Surrogate-model predictions for materials that may not exist (not calculations):

SiSF8 [R3] by ML-r²SCAN + SOC -> spin-splitting parameter α of the conduction band 0.0651 eV Å
PPtF6 [R-3] by ML-r²SCAN + SOC -> spin-splitting parameter α of the conduction band 0.0000 eV Å